Output of a DFT surrogate for known or invented materials (not calculations).

| crystal | symmetry | system | method | remark | result |
|---|---|---|---|---|---|
| P4/nmm LaCuOS(102) on P-4m2 InGaAs2(100) [zincblende (110)] | - | - | ML-r²SCAN+rVV10 | - | d_min (film–substrate) 2.06 Å |
| FrPaF6 | R-3 | - | ML-r²SCAN shifted to the HSE06 gap | - | Δn(λ → ∞) 0.0173 |
| Cs2HfBrCl5 | I4mm | - | ML-r²SCAN+rVV10 | - | hole effective mass m_h* in the (001) plane 2.43 m_0 |
| Sc2Pt4ZnSi3 | P-4m2 | - | ML-DFT (r2SCAN) | - | Fermi-level density of states 0.475 per eV per atom |
| SrCrO4 | P-42m | at 300 K | ML-DFT (r2SCAN) | - | median group velocity v_g of the heat carriers 2.45 km/s |
| BaDyPt4Si2 | P-6m2 | - | ML-DFT (r2SCAN) | - | ρλ along the most favorable axis 9.5 ×10⁻¹⁶ Ω m² |
| CaNb2S4 | Pbcm | S vacancy | ML-r²SCAN with HSE06 band edges | further charges may be stable | (0/-) CTL below the CBM 0.39 eV |
| TiPt3Ni4 | I4/mmm | - | ML-DFT (r2SCAN) | probably metallic, and in good metals electrons carry most of the heat | amorphous limit of the lattice thermal conductivity 1.03 W/(m·K) |
| Ti2ZnBi | P4/mmm | - | ML-DFT (PBEsol) | - | magnetization M 0.000 μ_B/atom |
| Sc2Mn5InAg5Sn4 | P-1 | - | ML-DFT (r2SCAN) | - | reflectance at a wavelength of 633 nm 57.3 % |
| YRhGa | P-62c | neutral yttrium monovacancy, Y-rich | ML-DFT (r2SCAN) | - | unrelaxed defect formation energy 3.91 eV |
| SbPoCl | P63mc | - | ML-r²SCAN+rVV10 shifted to the HSE06 gap | - | photon energy at which the direct absorption coefficient reaches 10 μm⁻¹ 1.95 eV |